ML-r2SCAN predicts that TaTlCs2F8 (I-4m2) has a density of states effective mass for electrons of 7.2 m_e.
ML-r2SCAN gives CuBa4F10 (I4/m) a density of states effective mass for electrons of 14.4 m_e.
ML-r2SCAN+rVV10 gives ScKGeSe3 (P21/m) a density of states effective mass for electrons of 1.23 m_e.
ML-r2SCAN+rVV10 predicts that H23C27BrN6O10 (C2/c) has a density of states effective mass for electrons of 10.4 m_e.
ML-r2SCAN+U gives Al2MnIn2Si3O13 (P21/m) a density of states effective mass for electrons of 0.42 m_e.
ML-r2SCAN+rVV10 predicts that Cs2PtBrI3 (Cc) has a density of states effective mass for electrons of 1.42 m_e.
ML-r2SCAN+U+rVV10 gives V3Cs2P10H12O37 (P21) a density of states effective mass for electrons of 13.5 m_e.
ML-r2SCAN+rVV10 gives AgRb3Te2 (R-3c) a density of states effective mass for electrons of 0.34 m_e.